# Predictions of a model fitted to DFT for possibly hypothetical materials (not simulated directly)

* strontium nitride (C2/m): ML-r2SCAN meta-GGA (remark: without LO-TO splitting) highest zone-center phonon frequency 424 cm-1
* Nb4BN3 (100) (Pm-3m): ML-RPBE adsorption energy of H by RPBE -0.12 eV